## tetragonal BeHgSi₂Sb₄ (I4̄)
ML-HSEsol, of the electrons alone, at long wavelengths results
optical anisotropy Δn: 0.044

## monoclinic Ba₂WO₄ (C2/c)
ML-r2SCAN+U, of the electrons alone, at long wavelengths results
optical anisotropy Δn: 0.235

## trigonal KBi₃Br₄F₆ (P3̄1m)
ML-HSE results
optical anisotropy Δn: 0.257

## K3Ca12Mg2Ta9O38 (P-1)
ML-HSE results
optical anisotropy Δn: 0.064

## orthorhombic BaY₂NiO₅ (Cmc2₁)
ML-r2SCAN+U and HSE06 results
optical anisotropy Δn: 0.053

## Ag3I2Br (Cm)
ML-r2SCAN, of the electrons alone, at long wavelengths results
optical anisotropy Δn: 0.043

## monoclinic Cs₂Hf₄O₉ (C2/m)
ML-r2SCANh, of the electrons alone, at long wavelengths results
optical anisotropy Δn: 0.082

## cubic LiMgF₃ (Pm3̄m)
ML-r²SCAN results
optical anisotropy Δn: 0.000

## tetragonal ScTaO₄ (I4₁md)
ML-HSE results
optical anisotropy Δn: 0.097

## triclinic Cs₆Rb₂Sn₃PbI₂₄ (P1̄)
ML-r²SCAN results
optical anisotropy Δn: 0.045

## monoclinic RbCdGeF₇ (P2₁/c)
ML-r²SCAN results
optical anisotropy Δn: 0.011

## triclinic Ce₅Ag₅Br₈Cl₁₂ (P1̄)
ML-r2SCAN and r2SCAN+rVV10 results
optical anisotropy Δn: 0.108

## Ca2YTaO6 (P21/c)
ML-r2SCAN, of the electrons alone, at long wavelengths results
optical anisotropy Δn: 0.023

## tetragonal CuAlI₄ (P4̄2c)
ML-HSE results
optical anisotropy Δn: 0.025

## tetragonal MgTiNi₂Sb₂ (I4̄2d)
ML-r²SCAN results
optical anisotropy Δn: 0.013

## orthorhombic LiNiSbO₄ (Pnma)
ML-HSE results
optical anisotropy Δn: 0.070

## CdGaAsSe (Pnma)
ML-r2SCAN and r2SCAN+rVV10 results
optical anisotropy Δn: 0.120

## rhombohedral Sc₃SO₆ (R3̄)
ML-HSE results
optical anisotropy Δn: 0.031

## Ra2AcSbO6 (R-3)
ML-HSE06, on the structure from r2SCAN, of the electrons alone, at long wavelengths results
optical anisotropy Δn: 0.010

## Al2AsP (P-4m2)
ML-HSE results
optical anisotropy Δn: 0.004

## monoclinic YCuO₃ (C2/c)
ML-HSE results
optical anisotropy Δn: 0.537

## monoclinic PtGeO₄ (P2/c)
ML-r2SCAN, of the electrons alone, at long wavelengths results
optical anisotropy Δn: 0.199

## orthorhombic BaMgCdSe₃ (Cmcm)
ML-r2SCAN and r2SCAN+rVV10 results
optical anisotropy Δn: 0.089

## tetragonal AgGaSe₂ (P4̄m2)
ML-HSE results
optical anisotropy Δn: 0.045

## monoclinic MgCa₅Te₆ (C2/m)
ML-HSE results
optical anisotropy Δn: 0.001

## orthorhombic Zn₂TeSe (Pna2₁)
ML-r2SCAN, of the electrons alone, at long wavelengths results
optical anisotropy Δn: 0.018

## monoclinic PtCoSi₂O₆ (C2/c)
ML-HSE06, on the structure from r2SCAN+U, of the electrons alone, at long wavelengths results
optical anisotropy Δn: 0.108

## monoclinic K₃Al₂Sb₃ (P2₁/m)
ML-r2SCAN and r2SCAN+rVV10 results
optical anisotropy Δn: 0.506

## ZnMnIn4S8 (Cm)
ML-HSE results
optical anisotropy Δn: 0.043

## monoclinic Be₃ZrTi₂N₆ (C2/m)
ML-HSE results
optical anisotropy Δn: 0.386

## YAl2As3 (Imma)
ML-r2SCAN and r2SCAN+rVV10 results
optical anisotropy Δn: 0.198

## monoclinic GeHgO₃ (P2₁/c)
ML-HSE06, of the electrons alone, at long wavelengths results
optical anisotropy Δn: 0.115